Machine-learning estimates for materials that may not exist.

When MnFe5Pd9Pt4 (P4/mmm) is calculated with ML-r2SCAN, the plasma frequency is 5.1 eV.
We ran ML-r2SCAN on InGeSi (No. 10) and found that its plasma frequency is 3.4 eV.